Q: What does ML-r2SCAN shifted to the HSE06 gap + SOC give for RbTeO3Cl (P21/m)?
A: The onset of direct absorption at 10 per μm is 4.34 eV.

Task: estimate the ML-r2SCAN+rVV10 shifted to the HSE06 gap result for K2Dy4Cu4Se9 (C2/m, no. 12).
Answer: onset of direct absorption at 10 per μm 2.97 eV

Q: What does ML-r2SCAN+rVV10 shifted to the HSE06 gap give for BiBSeO2 (P2_1/m, no. 11)?
A: The onset of direct absorption at 10 per μm is 3.09 eV.

Task: estimate the ML-r2SCAN+rVV10 shifted to the HSE06 gap result for CsTmCdSe3 (Cmcm, no. 63).
Answer: onset of direct absorption at 10 per μm 3.71 eV

Q: What does ML-r2SCAN shifted to the HSE06 gap give for Ge3O3N2 (Pbam, no. 55)?
A: The onset of direct absorption at 10 per μm is 5.28 eV.

Task: estimate the ML-r2SCAN shifted to the HSE06 gap result for MnAmO6 (R-3, no. 148).
Answer: onset of direct absorption at 10 per μm 2.34 eV

Q: What does ML-r2SCAN shifted to the HSE06 gap give for Tb3ONS2 (P3, no. 143)?
A: The onset of direct absorption at 10 per μm is 4.08 eV.

Task: estimate the ML-r2SCAN+rVV10 shifted to the HSE06 gap result for Rb7U3Mn3CuTe14 (P2/m, no. 10).
Answer: onset of direct absorption at 10 per μm 1.55 eV

Task: estimate the ML-r2SCAN shifted to the HSE06 gap result for MgZn3Cd2Hg9S15 (Cc).
Answer: onset of direct absorption at 10 per μm 2.55 eV

Task: estimate the ML-r2SCAN shifted to the HSE06 gap result for Li5NCl2 (Immm, no. 71).
Answer: onset of direct absorption at 10 per μm 4.66 eV

Task: estimate the ML-r2SCAN shifted to the HSE06 gap result for CaTiNb2S8 (P2).
Answer: onset of direct absorption at 10 per μm 1.75 eV

Task: estimate the ML-r2SCAN+rVV10 shifted to the HSE06 gap result for CsNaAgBr3 (P21/m).
Answer: onset of direct absorption at 10 per μm 4.92 eV

Q: What does ML-r2SCAN shifted to the HSE06 gap give for RaSr2SO6 (P2_1/c, no. 14)?
A: The onset of direct absorption at 10 per μm is 6.82 eV.

Q: What does ML-r2SCAN+U shifted to the HSE06 gap give for Ti3Ga2Sn3S6O6 (I-42d)?
A: The onset of direct absorption at 10 per μm is 2.59 eV.

Q: What does ML-r2SCAN shifted to the HSE06 gap give for NaBi2SbO6 (Pa-3, no. 205)?
A: The onset of direct absorption at 10 per μm is 4.59 eV.

Task: estimate the ML-r2SCAN shifted to the HSE06 gap result for PrAgO2 (R-3m, no. 166).
Answer: onset of direct absorption at 10 per μm 4.47 eV

Q: What does ML-r2SCAN+rVV10 shifted to the HSE06 gap give for SbGaAlO4 (P4/nnc, no. 126)?
A: The onset of direct absorption at 10 per μm is 3.91 eV.

Q: What does ML-r2SCAN+rVV10 shifted to the HSE06 gap give for Ga2NSBr (C2/m, no. 12)?
A: The onset of direct absorption at 10 per μm is 4.36 eV.

Q: What does ML-r2SCAN+rVV10 shifted to the HSE06 gap give for Sr4P2IBr (R-3m, no. 166)?
A: The onset of direct absorption at 10 per μm is 2.84 eV.

Task: estimate the ML-r2SCAN+rVV10 shifted to the HSE06 gap result for Li6Ge8Te5Se3S12 (R-3, no. 148).
Answer: onset of direct absorption at 10 per μm 2.91 eV

Task: estimate the ML-r2SCAN shifted to the HSE06 gap + SOC result for Li2SO4 (Pbam).
Answer: onset of direct absorption at 10 per μm 9.26 eV

Task: estimate the ML-r2SCAN+rVV10 shifted to the HSE06 gap result for C7H4SbIV3KO (P2_1/c, no. 14).
Answer: onset of direct absorption at 10 per μm 1.93 eV

Q: What does ML-r2SCAN shifted to the HSE06 gap give for BaCa4Zr5O15 (P4/mmm, no. 123)?
A: The onset of direct absorption at 10 per μm is 5.89 eV.

Q: What does ML-r2SCAN+U+rVV10 shifted to the HSE06 gap give for Fr3TlVMoCl11 (P-1, no. 2)?
A: The onset of direct absorption at 10 per μm is 3.02 eV.